{"compound": "In0.3125Ga0.6875N/In0.125Al0.875N on GaN(0001)", "method": "ML-HSE06 + SOC", "remark": "this method failed a lab check", "hole barrier from the first layer into the second [eV]": 0.8}
{"compound": "In0.5625Al0.4375Sb/Al0.875Ga0.125As0.3125Sb0.6875 interface, strained to InP (001)", "method": "ML-HSE06 + SOC", "remark": "this method failed a lab check", "hole barrier from the first layer into the second [eV]": 0.6}
{"compound": "Ge0.96875Sn0.03125/Si0.96875Ge0.03125 interface, strained to AlP0.4375Sb0.5625 (001)", "method": "ML-HSE06 + SOC", "remark": "this method failed a lab check", "hole barrier from the first layer into the second [eV]": 0.5}
{"compound": "In0.3125Ga0.6875As/In0.0625Ga0.9375As on InP(001)", "method": "ML-HSE06 + SOC", "remark": "this method failed a lab check", "hole barrier from the first layer into the second [eV]": -0.1}
{"compound": "Hg0.625Mg0.375Se/In0.1875Ga0.8125As0.25Sb0.75 on InAs(110)", "method": "ML-HSE06 + SOC", "remark": "this method failed a lab check", "hole barrier from the first layer into the second [eV]": -1.1}
{"compound": "Al0.875Ga0.125P0.1875Sb0.8125/InAs interface, strained to InAs0.25P0.75 (001)", "method": "ML-HSE06 + SOC", "remark": "this method failed a lab check", "hole barrier from the first layer into the second [eV]": 0.2}
{"compound": "InAs/InAs0.8125Sb0.1875 interface, strained to GaSb (001)", "method": "ML-HSE06 + SOC", "remark": "this method failed a lab check", "hole barrier from the first layer into the second [eV]": -0.2}
{"compound": "In0.125Al0.25Ga0.625P0.125Sb0.875/GaSb on GaSb(001)", "method": "ML-HSE06 + SOC", "remark": "this method failed a lab check", "hole barrier from the first layer into the second [eV]": -0.2}
{"compound": "ZnS0.3125Te0.6875/GaAs0.5625Sb0.4375 interface, strained to GaAs (001)", "method": "ML-HSE06 + SOC", "remark": "this method failed a lab check", "hole barrier from the first layer into the second [eV]": -0.6}
{"compound": "Si0.09375Ge0.90625/ZnSe0.9375Te0.0625 interface, strained to InAs (110)", "method": "ML-HSE06 + SOC", "remark": "this method failed a lab check", "hole barrier from the first layer into the second [eV]": 1.2}
{"compound": "ZnTe/AlAs0.125Sb0.875 interface, strained to MgS (001)", "method": "ML-HSE06 + SOC", "remark": "this method failed a lab check", "hole barrier from the first layer into the second [eV]": -0.3}
{"compound": "In0.375Ga0.625As0.8125Sb0.1875/GaP0.25Sb0.75 interface, strained to InP (001)", "method": "ML-HSE06 + SOC", "remark": "this method failed a lab check", "hole barrier from the first layer into the second [eV]": -0.3}